The following values are all machine-learning estimates of the named functional's results, rather than calculations or measurements. Some random noise has been added.

The ML-HSE06 result for the defect binding energy (pair and separate parts all uncharged, positive means bound) of an interstitial Li atom paired with a single O interstitial at nearest-neighbour distance in SiGe (F-43m) is 0.88 eV.
Within the ML-HSE06 approximation, the neutral-pair binding energy for germanium containing the P-on-Ge substitution and Mo on a host lattice site as nearest neighbours takes the value about 2.0 eV.
Our ML-HSE06 estimate of the total binding energy (fully separated minus clustered, neutral charge states throughout) for the dopant-decorated vacancy STeV in germanium is 4.67 eV.
At the ML-HSE06 level, the binding energy (cost of moving the two defects far apart, all species neutral) for Fe at a site normally held by Ge as a nearest neighbour of the Ge monovacancy in SiGe, ordered as zinc blende (the real alloy is random) is 0.2 eV.
For substitutional vanadium in the first coordination shell of the Ta-on-Si substitution in Si (Fd-3m), the ML-HSE06 pair dissociation energy (energy needed to split the neutral pair into isolated neutral defects) is 2.3 eV.
Question: For the first-neighbour pair formed by a single Sc atom replacing Si and one Ni atom in an interstitial position in silicon, what is the neutral-pair binding energy in ML-HSE06? Answer: 2.02 eV.
For the nearest-neighbour pair of an interstitial C atom and interstitial Zr in silicon, the ML-HSE06 pairing energy (isolated neutral defects minus neutral pair, positive if bound) is 1.55 eV.
The ML-HSE06 number for the cluster binding energy (isolated neutral vacancy and dopants minus the neutral cluster) of a vacancy with one N and three Bi on neighbouring lattice sites in silicon is 7.78 eV.
This section concerns Hf at an interstitial site paired with one Co atom in an interstitial position at nearest-neighbour distance in Si, whose binding energy (drop in energy from two distant neutral defects to one neutral pair) in ML-HSE06 is about 1.6 eV.
For the Fe interstitial held at the dopant-decorated vacancy SnV in silicon (remark: all defects neutral), the binding energy of the added interstitial expected from ML-HSE06 is about 2.8 eV.
Going by ML-HSE06, the pair stabilization energy (energy saved by combining two neutral defects into a neutral complex) for Sb substituting for Ge in the first coordination shell of the C-on-Ge substitution in germanium should be 0.4 eV.
Question: For a complex of substitutional Ag on the Si site and an extra Ta atom between lattice sites at nearest-neighbour separation in SiGe, what is the binding energy (neutral pair relative to its separate neutral parts, positive if bound) in ML-HSE06? Answer: about 2.2 eV.
With exchange and correlation described by ML-HSE06, the neutral binding energy (referenced to the two isolated neutral defects, positive if pairing is favoured) for an extra Ru atom between lattice sites adjacent to the Br-on-Si substitution in SiGe (F-43m) is about 1.65 eV.
For vanadium at an interstitial site held at a vacant site bordered by one Bi in substitutional positions in Ge (Fd-3m) (remark: all defects neutral), the ML-HSE06 incremental interstitial binding energy is 2.5 eV.
